# Learned estimates of DFT results

crystal & symmetry & system & theory & remark & result \\
\hline
SrTiO3/PbTi0.5Ge0.5O3 heterostructure, pseudomorphic on SrTiO3(001) & - & - & an ML model of a dielectric-dependent hybrid + SOC & this method failed a lab check & valence band offset ΔEv (positive if lower in PbTi0.5Ge0.5O3) -0.8 eV \\
amorphous Ta76Sc16Hf8 oxide & - & - & ML-r2SCAN+rVV10 & a learned potential made the glass & elastic modulus 100 GPa \\
stack with a mixed oxide of europium (75%) and tungsten (25%) between amorphous SiO2 and amorphous HfO2 & - & - & ML-r2SCAN & a learned potential made the glass; this method failed a lab check; the HfO2 is largely crystalline & threshold voltage shift -0.33 V \\
Sr2MnO4 & I4/mmm & (110) surface & ML-r2SCAN & - & surface energy 1.1 J/m2 \\